Estimates from a network trained on simulations:

When Cu in dilute solid solution in iridium (Fm-3m) is calculated with ML-DFT-r2SCAN, the solution enthalpy referenced to the pure solute element is 0.48 eV. We ran ML-r2SCAN+rVV10 on Pd in dilute solid solution in antimony (R-3m) and found that its solution enthalpy referenced to the pure solute element is 0.13 eV. When Se in dilute solid solution in titanium (P6<sub>3</sub>/mmc) is calculated with ML-DFT-r2SCAN, the solution enthalpy referenced to the pure solute element is -1.10 eV.